{"formula": "Ta2RhC(10-11) surface", "sg": "#194", "xc": "ML-r²SCAN", "surface energy σ [J/m²]": 2.45}
{"formula": "La6P2TeS3(001) surface", "sg": "#12", "xc": "ML-r²SCAN", "surface energy σ [J/m²]": 1.01}
{"formula": "MnMo7C8(11-20) surface", "sg": "#149", "xc": "ML-r²SCAN", "surface energy σ [J/m²]": 3.30}
{"formula": "Ga5RuO4(20-1) surface", "sg": "#10", "xc": "ML-r²SCAN", "surface energy σ [J/m²]": 0.71}
{"formula": "Ti2Mn3Ga(21-30) surface", "sg": "#194", "xc": "ML-r²SCAN", "surface energy σ [J/m²]": 2.00}
{"formula": "LaInO3(11-20) surface", "sg": "#160", "xc": "ML-r²SCAN", "surface energy σ [J/m²]": 1.06}
{"formula": "Hg2AsSe3(001) surface", "sg": "#71", "xc": "ML-RPBE", "surface energy σ [J/m²]": 0.03}
{"formula": "BaB2ThO6", "sg": "I4/mmm", "case": "(101) surface", "xc": "ML-r²SCAN", "surface energy σ [J/m²]": 0.73}
{"formula": "Mn3Co2Ge5(11-20) surface", "sg": "#164", "xc": "ML-r²SCAN", "surface energy σ [J/m²]": 1.28}
{"formula": "ErIrAu", "sg": "P63/mmc", "case": "(11-24) surface", "xc": "ML-r²SCAN", "surface energy σ [J/m²]": 1.26}
{"formula": "HfZrC2(10-14) surface", "sg": "#166", "xc": "ML-r²SCAN", "surface energy σ [J/m²]": 1.79}
{"formula": "TaNi2Pt(100) surface", "sg": "#31", "xc": "ML-r²SCAN", "surface energy σ [J/m²]": 2.31}
{"formula": "NiRuRh", "sg": "Imm2", "case": "(011) surface", "xc": "ML-r²SCAN", "surface energy σ [J/m²]": 2.59}
{"formula": "TaPd2(101) surface", "sg": "#139", "xc": "ML-r²SCAN", "surface energy σ [J/m²]": 2.39}
{"formula": "ThFe2Al10", "sg": "Cmcm", "case": "(010) surface", "xc": "ML-r²SCAN", "surface energy σ [J/m²]": 1.40}
{"formula": "Hf4AlSi4(11-1) surface", "sg": "#6", "xc": "ML-r²SCAN", "surface energy σ [J/m²]": 1.62}